Q: What does ML-DFT-r2SCAN give for Sr2LaRhO6 (space group C2/m)?
A: The plasma energy ħω_p is 1.16 eV.

Q: What does ML-DFT-r2SCAN give for ErV4Co6Ni9 (space group Cmmm)?
A: The unscreened plasma frequency ωp from the r²SCAN functional is 2.30 eV.

Task: estimate the ML-DFT-r2SCAN result for Al6Au3La2 (space group P-62m, #189).
Answer: plasma energy ħω_p 3.49 eV

Q: What does ML-DFT-r2SCAN give for Tm2CuSn6 (space group Cmmm)?
A: The plasma energy ħω_p is 4.74 eV.

Task: estimate the ML-DFT-r2SCAN result for InRhBa (space group P21/c, #14).
Answer: plasma energy ħω_p 2.14 eV

Q: What does ML-DFT-r2SCAN give for Zn3Mg (space group P63/mmc, #194)?
A: The plasma energy ħω_p is 7.53 eV.

Task: estimate the ML-r2SCAN+rVV10 result for Ca2Y2Bi2As (space group I4/mmm).
Answer: plasma energy ħω_p 2.42 eV

Task: estimate the ML-DFT-r2SCAN result for Sn2PdMg6 (space group P-62m, #189).
Answer: plasma energy ħω_p 4.99 eV

Task: estimate the ML-DFT-r2SCAN result for V8NbTi3 (space group R3m, #160).
Answer: plasma energy ħω_p 2.80 eV

Task: estimate the ML-DFT-r2SCAN result for NbScN2 (space group P63/mmc, #194).
Answer: plasma energy ħω_p 0.87 eV

Q: What does ML-DFT-r2SCAN give for Pb2Ta6HfC5 (space group F222, #22)?
A: The plasma energy ħω_p is 3.41 eV.

Q: What does ML-DFT-r2SCAN give for ZnNi2La2 (space group P4/mbm, #127)?
A: The plasma energy ħω_p is 3.52 eV.